Machine-learning estimates for possibly hypothetical materials (not simulated directly)

- CsZrF5 in No. 64: ML-hybrid DFT (HSE06) optical refractive index 1.504
- Na6TePPb2S5I3 in No. 9: ML-DFT (r2SCAN) optical refractive index 2.18